Compound & Space group & Functional & Result \\
\hline
PaCuSb$_2$O$_8$ & P1, No. 1 & ML-DFT (r2SCAN) & electron Fröhlich coupling constant 2.0 \\
CrSb$_2$ & Pnnm, No. 58 & ML-r2SCAN+rVV10 & absorptive part of the interband relative permittivity at 2 eV 25 \\
LuZn$_3$ & Pm-3m, No. 221 & ML-DFT (r2SCAN) & opaque-surface solar absorptance α$_{sol}$ 32 % \\
CaGe(SO4)3 & R3c & ML-r2SCAN+SOC & SOC-induced valence-band spin splitting 0.0 meV \\
La2InGaO6 & P21/c & ML-r2SCAN shifted to the HSE06 gap & V$_d$ 39 \\
RbBaRhCl6 & P-31c & ML-r2SCAN+rVV10 & gap to the next-higher conduction band 0.0 eV \\
CaN & P-62m, No. 189 & ML-DFT (r2SCAN) & maximum thickness-shear-mode (TSM) coupling coefficient k² 1 % \\
Sr4Hf4O11 & Pm & ML-DFT (r2SCAN) & electronic zero-frequency reflectivity R(0) 0.16 \\
Ni$_2$ZnGa & P4/mmm, No. 123 & ML-DFT (r2SCAN) & current spin polarisation P 24 % \\
Au$_2$Mg$_3$Zn$_2$ & C2/m, No. 12 & ML-DFT (r2SCAN) & longitudinal elastic wave velocity (v$_l$) 3.9 km/s \\
Sr$_2$Sc$_2$SnGeSe$_5$S$_5$ & C2/m, No. 12 & ML-DFT (r2SCAN) & r2SCAN gap without SOC 1.2 eV \\
K$_2$NbO$_3$F & I4mm, No. 107 & ML-DD-r2SCANH with spin-orbit coupling & DD-r²SCANH E$_g$(min. direct) − E$_g$(fundamental) 0.92 eV \\